Machine-learning estimates, not calculations

Formula  Theory  Work of separation [J/m²]
Pm-3m HfRu(111) on Fm-3m Fe3Si(111)  ML-estimated r2SCAN+rVV10  4.42